Estimated by a model fitted to DFT

compound & functional & remark & work of separation [J/m²] \\
\hline
Hf2Si (101) (I4/mcm) deposited on BaH2 (001) (Pnma) & surrogate r2SCAN+rVV10 & this method failed a lab check: work of separation & 1.38 \\
NaN3 (01-12) (R-3m) deposited on Si3Ge (210) (P-4m2) [diamond structure (310)] & surrogate r2SCAN+rVV10 & - & 0.74 \\
P63mc KSnAs(10-10) on Pm-3m CsCl(100) & surrogate r2SCAN+rVV10 & - & 0.36 \\
AlN (10−10) (wurtzite type) with a TiN (001) overlayer & surrogate r2SCAN+rVV10 & this method failed its lab check & 1.62 \\
Ru (0001) (P63/mmc) deposited on AgSbF6 (100) (Ia-3) & surrogate r2SCAN+rVV10 & this method failed a lab check: work of separation & 1.2 \\
Pd7Se4 (110) (P21212) deposited on KCuO2 (110) (Cmcm) & surrogate r2SCAN+rVV10 & this method failed a lab check: work of separation & 0.88 \\
SiC (11−20) (4H structure) with an Ir (001) overlayer & surrogate r2SCAN+rVV10 & this method failed its lab check & 4.17 \\
ScPO4 (100) (zircon type) with a Hf (0001) overlayer & surrogate r2SCAN+rVV10 & this method failed a lab check: a work of adhesion's change between two substrates & 1.32 \\